Estimated by a model fitted to DFT

surrogate r2SCAN+rVV10 gives rhombohedral Ge4As2Te7(0001) with a tetragonal LuVO4(100) overlayer an interface separation energy of 0.33 J/m2.

surrogate r2SCAN+rVV10 gives orthorhombic CaTiO3(100) with an orthorhombic CdP2(100) overlayer an interface separation energy of 0.82 J/m2.